Estimated by a model fitted to DFT

Ga on N's site next to interstitial O in β-Si3N4 (P63/m) was studied in ML-predicted HSE06, where its E_B (neutral) equals 3.14 eV.
The C_i defect and the Ca-on-Ga substitution on neighbouring sites in β-Ga2O3 was studied in estimated HSE06 (remark: shallow levels aren't counted), where its ε(+1/0) referenced to the valence band edge equals 2.79 eV.
Si in interstitial configuration, q = +2 in La2O3 (hexagonal) was studied in surrogate HSE06, where its migration barrier equals 1.62 eV.
Cl on O's site next to interstitial Cu in monoclinic ZrO2 was studied in ML-estimated HSE06, where its complex binding energy with E_F at the host's own trapped hole's level equals -0.89 eV.
The Al_B-F_N pair in h-BN was studied in estimated HSE06 (remark: shallow levels aren't counted), where its energy of the +1/0 transition below the conduction band bottom equals 2.96 eV.
Within estimated r2SCAN, migration of interstitial Y in Ge (Fd-3m) (diamond-cubic, charge +3) is found to have a diffusion barrier of 1.23 eV.
Within estimated HSE06, Zn substituting for Ga paired with substitutional B on the Ga site at nearest-neighbour distance in zinc-blende GaP is found to have a fixed-charge binding energy for B_Ga(0) + Zn_Ga(-1) → B_Ga–Zn_Ga(-1) of 0.03 eV.
Within ML-HSE06, one Na atom in place of a host Si atom in the first coordination shell of Mo at a site normally held by Zr in zircon, ZrSiO4 is found to have a complex binding energy, Mo_Zr(0) + Na_Si(-3) → Mo_Zr–Na_Si(-3) of 0.44 eV.
Be_int in charge state +2 in rhombohedral YOF was studied in ML-r2SCAN, where its migration enthalpy equals 0.94 eV.
Within ML-predicted HSE06, a complex of the Ta_Zn substitutional defect and C at a site normally held by Zn at nearest-neighbour separation in wurtzite ZnO (P63mc) (remark: shallow levels aren't counted) is found to have a +2/+1 ionization level above the VBM of 1.99 eV.
Si occupying one Ca site as a nearest neighbour of interstitial F in CaF2 (Fm-3m) was studied in surrogate HSE06, where its binding energy (positive if they attract) (Si_Ca(+2) + F_i(0) → Si_Ca–F_i(+2)) equals 0.43 eV.
Within ML-predicted HSE06, the H_i defect adjacent to the Sn_Hf substitutional defect in monoclinic HfO2 is found to have a binding energy for Sn_Hf(0) + H_i(+1) → Sn_Hf–H_i(+1) of 0.1 eV.
Within ML-r2SCAN, the +1 state of Mo_int in CdTe (zinc-blende) is found to have a migration barrier of 0.7 eV.
A complex of Ga at a Si site and a Cu atom at an interstitial site in 4H-SiC (P63mc) was studied in ML-HSE06, where its pair binding energy for a Fermi level at mid-gap equals 0.8 eV.
A Ge atom occupying a Si site next to I replacing an O atom in α-quartz SiO2 was studied in ML-predicted HSE06, where its binding energy for all-neutral constituents equals 1.37 eV.
Within surrogate HSE06, a Cl_P substitution next to a vacant P site in zinc-blende InP is found to have a binding energy for E_F pinned at mid-gap of 0.12 eV.